ML-r²SCAN predicts that the (111) facet of Ta$_{3}$W [Fm-3m] has a tensile surface stress averaged over directions of 2.40 N/m.

ML-r²SCAN gives the (001) surface of Ba3AlRu2O9 [P-1] a tensile surface stress averaged over directions of 0.27 N/m.

ML-r²SCAN gives the (001) facet of Ba$_{5}$Au$_{5}$O$_{12}$ [P-1] a tensile surface stress averaged over directions of 0.20 N/m.

ML-r2SCAN+U gives the (010) facet of MgFe$_{2}$(TeO$_{3}$)$_{4}$ [Pc] a tensile surface stress averaged over directions of 0.23 N/m.

ML-r2SCAN+rVV10 gives the (0001) facet of BaAl$_{2}$Se$_{4}$ [R-3m] a tensile surface stress averaged over directions of 0.09 N/m.

ML-r²SCAN gives the (001) facet of Cr$_{2}$Mn$_{3}$As$_{3}$ [I4/mmm] a tensile surface stress averaged over directions of 1.10 N/m.

ML-r²SCAN predicts that the (11-1) facet of Ca$_{2}$Mo$_{2}$O$_{7}$(O$_{2}$) [C2/c] has a tensile surface stress averaged over directions of 0.34 N/m.

ML-r²SCAN gives the (001) facet of NaSrMgTa$_{2}$NO$_{9}$ [P-1] a tensile surface stress averaged over directions of 0.51 N/m.

ML-r²SCAN gives the (001) facet of Gd$_{2}$ZrO$_{2}$ [I4/mmm] a tensile surface stress averaged over directions of 0.72 N/m.

ML-r²SCAN predicts that the (110) facet of ZrRh$_{3}$ [Pm-3m] has a tensile surface stress averaged over directions of 1.55 N/m.

ML-r²SCAN gives the (11-2) facet of Y$_{2}$Si$_{3}$O$_{9}$ [C2/m] a tensile surface stress averaged over directions of 1.07 N/m.

ML-r²SCAN predicts that the (110) surface of Ni2VGa [Fm-3m] has a tensile surface stress averaged over directions of 3.01 N/m.

ML-r²SCAN predicts that the (100) facet of Co$_{4}$MoSb$_{4}$ [P-1] has a tensile surface stress averaged over directions of 0.90 N/m.

ML-r²SCAN predicts that the (111) facet of SmY [Pm-3m] has a tensile surface stress averaged over directions of 0.71 N/m.

ML-r²SCAN predicts that the (110) facet of Cr$_{2}$Sr$_{2}$O$_{7}$ [C2/m] has a tensile surface stress averaged over directions of 0.73 N/m.

ML-r2SCAN+U predicts that the (010) facet of In$_{3}$O$_{5}$F$_{3}$ [Cc] has a tensile surface stress averaged over directions of 0.98 N/m.

ML-r²SCAN gives the (0001) facet of BaSnTeO$_{6}$ [P312] a tensile surface stress averaged over directions of -0.70 N/m.

ML-r²SCAN predicts that the (010) facet of NaNpZnSn$_{3}$O$_{10}$ [Pmn2$_{1}$] has a tensile surface stress averaged over directions of 0.37 N/m.

ML-r²SCAN predicts that the (001) facet of CaPtRh$_{2}$ [Cmcm] has a tensile surface stress averaged over directions of 1.31 N/m.

ML-r²SCAN gives the (112) facet of Nb$_{2}$VCu$_{3}$O$_{12}$ [I4/mmm] a tensile surface stress averaged over directions of 1.03 N/m.

ML-r²SCAN predicts that the (01-111) facet of TlYbS$_{2}$ [R-3m] has a tensile surface stress averaged over directions of 0.31 N/m.

ML-r²SCAN gives the (201) facet of AgAsS [Pnma] a tensile surface stress averaged over directions of 0.49 N/m.

ML-r²SCAN predicts that the (001) facet of SrMgSn [Pnma] has a tensile surface stress averaged over directions of 0.29 N/m.

ML-r²SCAN predicts that the (112) facet of La$_{2}$ThHfO$_{7}$ [Cmcm] has a tensile surface stress averaged over directions of 1.68 N/m.

ML-r2SCAN+U predicts that the (110) facet of Mg$_{3}$Sc$_{2}$O$_{7}$ [Cmc2$_{1}$] has a tensile surface stress averaged over directions of 0.35 N/m.

ML-r²SCAN predicts that the (101) surface of SrNi2P2 [I4/mmm] has a tensile surface stress averaged over directions of 0.67 N/m.

ML-r²SCAN gives the (10-10) facet of Ir$_{9}$Mg$_{4}$Sn$_{5}$ [P-3m1] a tensile surface stress averaged over directions of 2.80 N/m.

ML-r2SCAN+rVV10 gives the (10-10) facet of BeHgSe$_{2}$ [P3m1] a tensile surface stress averaged over directions of 0.25 N/m.

ML-r²SCAN gives the (100) facet of VCr$_{2}$S$_{4}$ [C2/m] a tensile surface stress averaged over directions of -0.02 N/m.

ML-r²SCAN gives the (011) surface of V12Zn3Ge [Pmmm] a tensile surface stress averaged over directions of 1.28 N/m.

ML-r²SCAN predicts that the (101) facet of Zn$_{4}$In$_{4}$AgPd$_{9}$ [P4mm] has a tensile surface stress averaged over directions of 1.77 N/m.

ML-r²SCAN gives the (001) surface of TbIrTa2 [Immm] a tensile surface stress averaged over directions of 1.91 N/m.